| formula | theory | hole barrier from LiNbO$_{2}$ into BaF$_{2}$ [eV] |
|---|---|---|
| P63/mmc LiNbO2(0001) on Fm-3m BaF2(111) | ML-r2SCAN+rVV10 with HSE06 band edges | 6.58 |